tetragonal BaBSbO₅ (P4̄) was studied in ML-r2SCAN+U, where its m_h* equals 5 m_e.

Within ML-r2SCAN+rVV10, orthorhombic BiNiLa₂ (Cmcm) is found to have a G-modulus of 22 GPa.